{"compound": "CdSb32O47", "space_group": "P1", "system": "at 300 K", "method": "ML-DFT (r2SCAN)", "frequency below which heat is carried (90%) [cm-1]": 149}
{"compound": "orthorhombic NdO(NO3)", "space_group": "Pcca", "system": "at T = 300 K", "method": "ML-r²SCAN+rVV10", "frequency below which heat is carried (90%) [cm-1]": 356}
{"compound": "orthorhombic BeF2", "space_group": "Ibam", "system": "at T = 300 K", "method": "ML-r²SCAN+rVV10", "frequency below which heat is carried (90%) [cm-1]": 498}
{"compound": "trigonal Cr2UO6", "space_group": "P-31m", "system": "at T = 300 K", "method": "ML-r²SCAN+U", "frequency below which heat is carried (90%) [cm-1]": 223}